Task: estimate the ML-DFT-r2SCAN result for orthorhombic Ba₂GaSi (space group #38).
Answer: Fermi-surface rms average of vF 3.09 ×10⁵ m/s

Q: What does ML-DFT-r2SCAN give for rhombohedral Mg₄AgAuGa₂ (space group #166)?
A: The ε1 at 633 nm is -24.1.

Q: What does ML-DFT-r2SCAN give for tetragonal Sr₃La₂₃Zn₃Si₂ (space group #119)?
A: The absorptive part of the interband relative permittivity at 0.75 eV is 69.

Task: estimate the ML-DFT-r2SCAN result for hexagonal Mg₆Sn₅Sc₂ (space group #189).
Answer: ε1 at 633 nm 4.2

Task: estimate the ML-DFT-r2SCAN result for Y3Zn3V2 (space group Cmcm).
Answer: absorptive part of the interband relative permittivity at 2 eV 18.8

Task: estimate the ML-r²SCAN with HSE06 band edges result for Hf2Si on GaAs(110) (remark: this method failed a lab check).
Answer: φBp 0.73 eV

Q: What does ML-DFT-r2SCAN give for cubic LaZr₄Sb₁₂ (space group #204)?
A: The net magnetic moment μ is 0.000 Bohr magnetons per atom.

Task: estimate the ML-DFT-r2SCAN result for tetragonal Mn₂MgAg₄Ga₃ (space group #115).
Answer: width of the hyperbolic region 0.000 eV

Q: What does ML-r²SCAN+rVV10 give for Cs2KHgCl5 (space group R3m)?
A: The Pugh's ductility index (B/G) is 2.40.

Task: estimate the ML-DFT-r2SCAN result for cubic MgHfMnPt (space group #216).
Answer: absorptive part of the interband relative permittivity at 5 eV 9.4

Q: What does ML-r²SCAN+rVV10 give for orthorhombic Ag₄Sn₆Te₇O (space group #34)?
A: The C13 is 29 GPa.

Task: estimate the ML-r²SCAN+U result for orthorhombic Fe₂VO₄(PO₄) (space group #38).
Answer: lowest energy among non-FM spin configurations, referenced to FM -82 meV per magnetic atom

Q: What does ML-r²SCAN+rVV10 with HSE06 band edges give for R3m InSe(0001) on P63mc CdBr2(0001) [4H polytype]?
A: The conduction band offset (InSe relative to CdBr₂) is -0.54 eV.

Task: estimate the ML-DFT-r2SCAN result for In3Ga2Sm3 (space group P2/c).
Answer: absorptive part of the interband relative permittivity at 3 eV 15.8

Task: estimate the ML-DFT-r2SCAN result for tetragonal YMnIrSi₂ (space group #119) (remark: probably metallic, and in good metals electrons carry most of the heat).
Answer: minimum lattice thermal conductivity 1.08 W/(m K)

Task: estimate the ML-r²SCAN+rVV10 result for monoclinic C₂₂H₂₈N₂O₂S₂ (space group #5).
Answer: vibrational free energy F_vib at T = 298 K 191 meV per atom